Neural-network predictions for known or invented materials (not simulated directly)

Within ML-r2SCAN, MnGa4Al (I4/mcm) is found to have a ΔHf of -0.03 eV/atom. Within ML-r2SCAN, Mn5Fe2Ni5Au12 (P63mc) is found to have a ΔHf of -0.12 eV/atom. MnCu3F10 (P1) was studied in ML-r2SCAN+U, where its ΔHf equals -2.02 eV/atom. Within ML-r2SCAN, HfZr3Ti4Ni2Ru4 (Pmmm) is found to have a ΔHf of -0.55 eV/atom.